These calculated values have been blurred a little, so none is exact.

Turning to the Sr(Hf)–Ta(Hf) center in orthorhombic hafnium dioxide (Pca2₁) (remark: some electrons of Sr_Hf–Ta_Hf(-5) may be the host's own; Sr_Hf–Ta_Hf(-5) may not be converged; some electrons of Sr_Hf–Ta_Hf(-6) may be the host's own; Sr_Hf–Ta_Hf(-6) may not be converged), the approximate hybrid DFT (HSE06) transition level ε(-5/-6) measured down from the CBM amounts to about 0.47 eV.
The transition level ε(+1/-1) measured from the VBM obtained with approximate hybrid DFT (HSE06) for the Zr(Hf)–Hᵢ center in orthorhombic hafnium dioxide (Pca2₁) is about 4.86 eV.
For the S(N)–S(N) center in zinc-blende boron nitride, the approximate PBE0 metastable transition level ε(+1/0) measured from the VBM is about 5.76 eV.
With the approximate DFT (r2SCAN) functional, the association energy ((C(O)-Ge(Zr))⁻² formed from C(O)⁻² + Ge(Zr)⁰, positive = bound) for the C(O)–Ge(Zr) center in monoclinic zirconium oxide (P2₁/c) works out to about 1.59 eV.
According to approximate hybrid DFT (HSE06), the association energy (neutral defects, positive = bound) for Zr on Hf's site next to a vacancy of Hf in monoclinic HfO2 (P21/c) (remark: the host may rearrange around Zr_Hf–v_Hf(0); the host may rearrange around v_Hf(0)) equals 0.69 eV.
Method: approximate hybrid DFT (HSE06); property: energy of the interstitial configuration at the interface, measured from the primary interface site; structure: an interstitial lithium impurity at the film-substrate interface of Si₀.₅Ge₀.₅ on Si(001) (1.69×10¹⁴ cm⁻²) (remark: the alloy is an ordered stand-in); value: about 0.0 eV.
Approximate hybrid DFT (HSE06) shift in band alignment of InAs with respect to GaSb for scandium occupying the gallium site at the boundary between the InAs layer and the underlying GaSb(001) (1.33×10¹⁴ cm⁻²): about -0.02 eV.
We report the approximate DFT (r2SCAN) ΔE vs. main interface site (As site, GaAs atomic layer 1) for O in place of As or P at the interface of In0.5Ga0.5P on GaAs(001) (1.56×10¹⁴ per cm²) as 0.24 eV.
Going by approximate DFT (r2SCAN), the free energy change per solute atom on segregation from the bulk to grain boundaries for Ba in Au at 550 K should be about -1.56 eV.
Evaluating the transition level ε(+1/-1) measured from the VBM for the La(Al)–Cuᵢ center in α-aluminium oxide (remark: the host may rearrange around La_Al–Cu_i(-1)) with approximate hybrid DFT (HSE06) gives about 7.0 eV.
The table lists the approximate hybrid DFT (HSE06) migration barrier along [0 0 1] for interstitial Br diffusion in rutile stannic oxide (singly negative) (remark: In r2SCAN a form with the displaced host atom further from the guest, or the host further rearranged, lies up to 0.5 eV below the lowest compact form) as about 0.04 eV.
For the dopant energy difference (Si₀.₇₅Ge₀.₂₅ interior minus Si interior) for Al substituting for Ge or Si at the Si₀.₇₅Ge₀.₂₅/Si(110) heterointerface (1.19×10¹⁴ cm⁻²) (remark: the alloy is an ordered stand-in), the approximate DFT (r2SCAN) value is -0.26 eV.
The approximate DFT (r2SCAN) data give the single-vacancy formation energy for Mo migration by the vacancy mechanism in Ir (Fm-3m, fcc, on Ir's site, paired with a vacancy of Ir) as 1.70 eV.
Within approximate hybrid DFT (HSE06), the transition level ε(+4/0) measured down from the CBM for the C(O)–V(O) center in cubic indium sesquioxide (remark: the host may rearrange around C_O–v_O(+4)) comes to about 0.68 eV.
In the case of a Σ17(334) grain boundary in Mo with S at interstitial site 3, the energy of segregation per defect from approximate DFT (r2SCAN) is -2.6 eV.
Modelling the interface between ScPd and O-terminated diamond(110) (remark: this method failed its lab check) with approximate r2SCAN with HSE06 band edges, one finds that the p-type Schottky barrier height is 1.16 eV.
If you need the unrelaxed W_sep for monolayer WSSe (S side down) on 1T-TaSe2, approximate r2SCAN+rVV10 gives 0.38 J/m^2.
